a (101)-oriented IrSiTe surface (Pbca, No. 61) was studied in an ML model of the study of adsorption in HSE06+D4 (starting from r2SCAN's structures), where its sulfur adsorption energy E_ads at the HSE06-D4 level equals -1.0 eV.
Within ML-RPBE, a (211)-oriented MnSi4 surface (Im-3m, No. 229) is found to have a ΔE_OH* (RPBE) of -0.8 eV.
The (10-11) surface of AgAu5 (P-62m) was studied in an ML model of the study of adsorption in HSE06+D4 (starting from r2SCAN's structures), where its hydrogen adsorption energy E_ads at the HSE06-D4 level equals 0.0 eV.
a (301)-oriented Pt8Si surface (I4/mmm, No. 139) was studied in ML-BEEF-vdW, on RPBE's structures, where its OOH adsorption energy (BEEF-vdW) equals 3.4 eV.
Within ML-RPBE, a (001)-oriented Be2BiZn5 surface (P4/nmm, No. 129) is found to have a RPBE adsorption energy of H of 0.5 eV.
a (110)-oriented GaLiSe4Zn2 surface (I-42m, No. 121) was studied in an ML model of the study of adsorption in HSE06 (starting from r2SCAN+rVV10's structures), where its HSE06-calculated sulfur adsorption energy ΔE_S equals 0.7 eV.
Within an ML model of the study of adsorption in HSE06+D4 (starting from r2SCAN's structures), a (021)-oriented Al2BaCu3 surface (Cmmm, No. 65) is found to have a HSE06-D4 adsorption energy of NH of -0.9 eV.
Within ML-RPBE, a (120)-oriented MgNa2O6Si2 surface (Fdd2, No. 43) is found to have a RPBE adsorption energy of H of 0.5 eV.
The (110) surface of LaNi4B4 (P42/n) was studied in an ML model of the study of adsorption in HSE06 (starting from r2SCAN's structures), where its ΔE_ads(CO) at the HSE06 level equals -1.7 eV.
Within an ML model of the study of adsorption in HSE06+D4 (starting from r2SCAN's structures), a (211)-oriented Ga3NbSc4 surface (I4/mcm, No. 140) is found to have an oxygen adsorption energy E_ads at the HSE06-D4 level of -3.7 eV.
Within ML-RPBE, the (320) surface of CuMnTeO6 (Pna21) is found to have a RPBE adsorption energy of O of 2.9 eV.
a (100)-oriented CoMnSi surface (Pnma, No. 62) was studied in ML-RPBE, where its RPBE adsorption energy of H equals -0.3 eV.
Within ML-BEEF-vdW, on RPBE's structures, a (131)-oriented N5Nb6 surface (C2/m, No. 12) is found to have an energy of adsorption E_ad of hydrogen at the BEEF-vdW level of -0.4 eV.
Within ML-RPBE, a (321)-oriented SbTi6Tl surface (Pm-3, No. 200) is found to have a RPBE adsorption energy of O of -3.3 eV.
a (01-18)-oriented AgS2Tb surface (R-3m, No. 166) was studied in an ML model of the study of adsorption in HSE06+D4 (starting from r2SCAN's structures), where its hydrogen adsorption energy E_ads at the HSE06-D4 level equals 1.2 eV.
The (100) surface of Sc2Al5IrO12 (P-1) was studied in ML-RPBE, where its RPBE adsorption energy of H equals 1.6 eV.
The (10-1) surface of Ba2Si3TePbO13 (P21/m) was studied in ML-RPBE, where its ΔE_OH* (RPBE) equals 1.2 eV.
Within an ML model of the study of adsorption in HSE06+D4 (starting from r2SCAN's structures), a (20-1)-oriented Ca3Hf2O7 surface (P21/m, No. 11) is found to have a fluorine adsorption energy E_ads at the HSE06-D4 level of 0.6 eV.
a (011)-oriented calcium arsenate surface (P21/c, No. 14) was studied in ML-RPBE, where its RPBE adsorption energy of O equals 3.1 eV.
Within ML-RPBE, a (001)-oriented Ge4TeZn3 surface (Pmmm, No. 47) is found to have a ΔE_OH* (RPBE) of 0.1 eV.
Within ML-r2SCAN, a (0001)-oriented CNb2Sn2 surface (R-3m, No. 166) is found to have an E_ad of O using r²SCAN of 0.6 eV.
a (100)-oriented Fe16Si7Zn6 surface (Fm-3m, No. 225) was studied in ML-r2SCAN, where its E_ad of F using r²SCAN equals -1.3 eV.
a (121)-oriented ordered Hf0.5Zr2Ti0.5Si2 surface (P4/m, No. 83) was studied in ML-RPBE, where its RPBE adsorption energy of N equals -2.5 eV.
Within an ML model of the study of adsorption in HSE06 (starting from r2SCAN's structures), a (110)-oriented B4CoZr surface (Pbam, No. 55) is found to have a HSE06-calculated nitrogen adsorption energy ΔE_N of -1.3 eV.